Surrogate-model predictions

1. monoclinic hafnium oxide, nearest-neighbor I$_{\mathrm{O}}$–Nb$_{\mathrm{Hf}}$ pair: ML-HSE06 binding energy (positive = bound) for (I$_{\mathrm{O}}$–Nb$_{\mathrm{Hf}}$) (q = +8) from I$_{\mathrm{O}}$ (q = +7) + Nb$_{\mathrm{Hf}}$ (q = +1) -1.14 eV
2. diamond cubic silicon (Fd$\bar{3}$m, cubic), nearest-neighbor Ag$_{\mathrm{Si}}$–O$_{\mathrm{i}}$ pair: ML-estimated HSE06 binding energy (positive = bound) for (Ag$_{\mathrm{Si}}$–O$_{\mathrm{i}}$) (q = 0) from Ag$_{\mathrm{Si}}$ (q = 0) + O$_{\mathrm{i}}$ (q = 0) 0.5 eV
3. wurtzite GaN (P63mc), Br on N's site next to Nb on Ga's site: ML-estimated HSE06 binding energy (positive = bound) for (Br$_{\mathrm{N}}$–Nb$_{\mathrm{Ga}}$) (q = +2) from Br$_{\mathrm{N}}$ (q = +2) + Nb$_{\mathrm{Ga}}$ (q = 0) 0.59 eV